1. crystalline TaAlC$_2$/HfSiO$_4$, with 4.5 interfacial O atoms per nm²: ML-r2SCAN meta-GGA (remark: a learned potential made the glass) unrelaxed work of separation 1.96 J/m²